# Learned estimates of DFT results (not first-principles results)

GaNi6Sb (P4/mmm, no. 123) by ML-r²SCAN -> single-crystal elastic constant C66 107.8 GPa
O11V4Zn (C2/m, no. 12) by ML-r²SCAN -> single-crystal elastic constant C66 43.2 GPa
La2ZnTiS6 (P21/c) by ML-r²SCAN -> single-crystal elastic constant C66 32.5 GPa
AgAu2YZn (I-4m2, no. 119) by ML-r²SCAN -> single-crystal elastic constant C66 37.9 GPa